{"compound": "dicesium chromate", "space_group": "Amm2", "system": "O self-interstitial (Oᵢ)", "method": "ML-HSE06 hybrid DFT", "remark": "further charges may be stable", "(0/+) charge transition level above the VBM [eV]": 1.09}
{"compound": "CuPd (110)/InTaO₄ (010) (wolframite type) interface", "method": "ML-r2SCAN+rVV10", "remark": "this method failed a lab check", "ideal work of separation [J m-2]": 1.39}
{"compound": "CsNaRu₂O₈", "space_group": "C2/m", "method": "ML-r2SCANh", "ΔH_f [eV atom⁻¹]": -1.15}
{"compound": "Rh₈F₂₅", "space_group": "P4̄2m", "method": "ML-HSE06 hybrid DFT", "estimated band gap E_g [eV]": 0.55}
{"compound": "TiSi₂ (010) (Cmcm)/cubic KMnF₃ (100) interface", "method": "ML-r2SCAN+rVV10", "remark": "this method failed a lab check", "ideal work of separation [J m-2]": 1.32}
{"compound": "LiNd(SO₄)₂", "space_group": "Fdd2", "system": "(120) surface, from the bulk band edges", "method": "ML-HSE06 hybrid DFT", "remark": "4f levels left out", "VBM depth below vacuum [eV]": 9.25}
{"compound": "Cu₂BeGeS₄", "space_group": "I4̄2m", "system": "(001) surface, from the bulk band edges", "method": "ML-HSE06 hybrid DFT", "VBM depth below vacuum [eV]": 5.01}
{"compound": "amorphous As72Ca17B11 oxynitride with 59% N", "method": "ML-r2SCAN+rVV10", "remark": "a learned potential made the glass", "E [GPa]": 73}
{"compound": "DyVS₄", "space_group": "Cmcm", "system": "vanadium-on-Dy antisite", "method": "ML-r2SCAN with HSE06 band edges", "remark": "further charges may be stable; 4f levels left out", "(0/+) charge transition level above the VBM [eV]": 0.68}
{"compound": "zircon-type ThSiO₄ (100)/tetragonal BAsO₄ (100) interface", "method": "ML-r2SCAN+rVV10", "remark": "this method failed a lab check", "ideal work of separation [J m-2]": 1.16}
{"compound": "ScAlTe3", "space_group": "Cmc21", "method": "ML-HSE06+D3", "ΔH_f [eV atom⁻¹]": -0.97}
{"compound": "amorphous Fe70B21La9", "method": "ML-r2SCAN meta-GGA", "remark": "a learned potential made the glass", "mass density [g/cm^3]": 6.99}